Within ML-RPBE, the (11-22) surface of Y3Mo6C8 in P-31m is found to have an E_ads of OH (RPBE) of -1.51 eV.
The (32-1) surface of NbCu2Y15Mg2 in C2/m was studied in ML-RPBE, where its E_ads(H) from RPBE equals -0.99 eV.
Within an ML model of the study of adsorption in HSE06+D4 (starting from r²SCAN's structures), the (1 0 -1) surface of NiCu2Ta13 in C2, monoclinic is found to have an E_ads of CO (HSE06+D4) of -3.33 eV.
The (1 1 0) surface of Be2CoNi in Fm-3m, cubic was studied in ML-RPBE, where its E_ads(C) from RPBE equals 1.72 eV.
Within an ML model of the study of adsorption in HSE06 (starting from r²SCAN's structures), the (2 0 -1) surface of Sn3CoY2 in Cm, monoclinic is found to have an energy of adsorption of CH3 from the Heyd–Scuseria–Ernzerhof (HSE06) functional of 0.40 eV.
Within an ML model of the study of adsorption in HSE06+D4 (starting from r²SCAN's structures), the (1 0 0) surface of Ga4Cu3LiS8 in P-4, tetragonal is found to have an E_ads of CO (HSE06+D4) of -0.85 eV.
Within ML-RPBE, the (0 0 1) surface of In7Hg2Au6Cd6Nb7 in Amm2, orthorhombic is found to have an E_ads(O) from RPBE of 1.64 eV.
The (1 0 0) surface of CdBeSi2P4 in I-4, tetragonal was studied in an ML model of the study of adsorption in HSE06+D4 (starting from r²SCAN's structures), where its E_ads(O) from HSE06+D4 equals -1.41 eV.